Q: What does ML-r2SCAN+rVV10 give for the (010) surface of HfCdAg2Se2S2 (Pc)?
A: The γ_surf is 0.44 J m-2.

Q: What does an ML model of the study of adsorption in HSE06 (starting from r2SCAN's structures) give for the (131) surface of MnThC4 (Cmmm)?
A: The HSE06 adsorption energy of H2O is -0.87 eV.